Estimates, from a fitted model

Ag0.52Au5.48BaP2 | ML-estimated longitudinal sound speed | 2.98 km/s
ZrCoMo | ML-estimated longitudinal sound speed | 5.2 km/s